4H-SiC(000-1) with a HfSi2 overlayer; ML-r2SCAN with HSE06 band edges (remark: this method failed a lab check); electron barrier: 1.7 eV